Within ML-DFT (PBEsol), Ta2Nb3In in P4/mmm is found to have a formation enthalpy of -0.02 eV per atom. Within ML-DFT (r2SCAN), Fe3MoO6 in R-3 is found to have a bulk modulus of 198 GPa. The (110) surface of Ni2WSn in Fm-3m was studied in ML-RPBE, where its RPBE adsorption energy of OH equals -0.54 eV. Within ML-DFT (r2SCAN), Mg3Au3AlH12 in R-3m is found to have a G of 22.9 GPa. Within ML-r²SCAN+rVV10 with HSE06 band edges, the cubic ScAl3(100)/tetragonal Cu2ZnGeSe4(001) contact (remark: this method failed a lab check) is found to have an electron Schottky barrier of 0.18 eV. Cd6InGa2Ag3Se12 in Cm was studied in ML-r²SCAN+rVV10, where its bulk modulus equals 53 GPa. Within ML-r²SCAN+U, with HSE06's ε∞, ZnFeSnO4 in Imma is found to have an ε(0) of 10.2. Within ML-r²SCAN+rVV10, averaged at 300 K, Li6Ag9P5Se20 in I-42m is found to have an average hole effective mass of 1.27 m0. Within ML-hybrid DFT (HSE06), TiSi2O2F8 in P2 is found to have a predicted E_g of 5.84 eV. Within ML-DFT (r2SCAN), Co5Ge in P21/m is found to have a room-temperature resistivity of 18.5 uOhm cm. Within ML-hybrid DFT (HSE06), a F_Se center in BiInSe3 in R3m (remark: further charges may be stable) is found to have a charge-state transition level (+1/0) referenced to the VBM of 1.24 eV. fcc Ag(111) deposited on cubic ZrRh3(110) was studied in ML-r²SCAN+rVV10 (remark: this method failed a lab check), where its W_sep equals 2.97 J/m^2. Within ML-r²SCAN+rVV10 with HSE06 band edges, an Ag(110) contact to single-layer SnSe (remark: this method failed a lab check) is found to have an electron Schottky barrier of 0.58 eV. fcc Au(110) deposited on GaSe(0001) [P63/mmc] was studied in ML-r²SCAN+rVV10 (remark: this method failed a lab check), where its W_sep equals 0.59 J/m^2. Within ML-r²SCAN+rVV10, non-crystalline (SnO2)0.77(P2O5)0.149(HfO2)0.08 (remark: a learned potential made the glass) is found to have a material density of 5.54 g cm⁻³. FrIn2AgGe2F12 in P-1 was studied in an ML model of a calculation of effective masses (r²SCAN on HSE06's structure, without spin-orbit coupling), where its average hole effective mass equals 8.8 m0.